- In0.5625Al0.3125Ga0.125As/GaSb on InAs0.8125P0.1875(110): ML-HSE06 + SOC (remark: this method failed a lab check) hole barrier from In0.5625Al0.3125Ga0.125As into GaSb -0.8 eV
- Hf3AlC2 [P6_3/mmc]: ML-r2SCAN average linear thermal expansion coefficient at room temperature 6 ppm/°C
- Mg5AlGa4SnPt6 [R32]: ML-r2SCAN formation enthalpy -0.8 eV/atom
- CsCl-type SmRh (100) on top of cubic zinc selenide (100): ML-r2SCAN+rVV10 with HSE06 band edges (remark: this method failed a lab check; 4f levels left out) Φ_Bn 1.0 eV
- CaIn2O4 [Pnma], (001) surface: an ML model of the study of adsorption in HSE06+D4 (starting from r2SCAN's structures) ΔE_ads of F (HSE06-D4) 0.7 eV
- (011) ZnTaO3F surface [P-1]: ML-r2SCAN VBM depth below vacuum 7.6 eV
- V(CN2)F [Cmcm]: ML-r2SCAN+rVV10 shear modulus 32 GPa
- (010) Mg4Ga2Te3S4 surface [Pc], from the bulk band edges: ML-r2SCAN+rVV10 VBM depth below vacuum 5.9 eV